Output of a DFT surrogate for real and hypothetical materials (not simulated directly):

## AgHg2AlTe4 [I-42m, tetragonal], Li at the Hg position
ML-r2SCAN+rVV10 with HSE06 band edges results
remark: further charges may be stable
acceptor ionization energy (0/-): 0.0 eV

## bilayer CdSO3(Li2O)
ML-r2SCAN+rVV10 results
remark: this method failed a lab check
work of separation: 0.32 J/m^2

## amorphous Sr-doped SiO2 (8 cation % Sr)
an ML model of a learned potential results
mass density ρ_m: 2.4 g/cm³

## Ba2AgAu4In3 [P-4m2], (113) surface
ML-r2SCAN results
vacuum work function: 3.4 eV

## Al2O3 with a crystalline WZrC2 metal gate
ML-r2SCAN results
remark: a learned potential made the glass
unrelaxed work of separation: 1.4 J/m^2

## Cu3Au (111)/1L-BiOI
ML-r2SCAN+rVV10 results
unrelaxed work of separation W_sep: 0.5 J/m^2

## SmTh3Mg13Ga3Cu12 [Pnma, orthorhombic]
ML-r2SCAN results
modulus of elasticity in shear: 39 GPa

## TiFe5Co6 [Cmmm, orthorhombic]
ML-r2SCAN, from the Fermi surface results
direction-averaged plasma frequency: 4.8 eV

## Nb2B2Bi [Pmmn]
ML-PBEsol results
modulus of elasticity in shear: 46 GPa

## ScZnSb2 [P4/mmm], (100) surface
ML-r2SCAN+rVV10 results
surface energy per unit area: 0.6 J/m^2

## GePt7C8 [F-43m, cubic]
ML-r2SCAN+rVV10 results
modulus of elasticity in shear: 79 GPa

## monoclinic MoO2 (10-1) on a hexagonal CdS (10-10) substrate
ML-r2SCAN+rVV10 with HSE06 band edges results
remark: this method failed a lab check
n-type Schottky barrier height: 0.7 eV

## YInS3 [I4_1md, tetragonal]
ML-r2SCAN results
estimated band-gap energy: 1.9 eV

## K2LiCoH6 [P-3m1, trigonal]
ML-r2SCAN results
m_e*: 1.1 mₑ

## amorphous germanium-arsenic-selenium (24 at.% Ge, 45 at.% As and 31 at.% Se)
ML-r2SCAN+rVV10 results
remark: a learned potential made the glass
formation energy: 0.0 eV atom⁻¹

## NaPdAlO4 [Imma, orthorhombic]
ML-r2SCAN results
electronic part of the relative permittivity (ε_el): 4.9